# Output of a DFT surrogate for possibly hypothetical materials

* Sc₈Ni₂Zn (C2/m, monoclinic), (2 0 1̄) facet: ML-r²SCAN workfunction 3.28 eV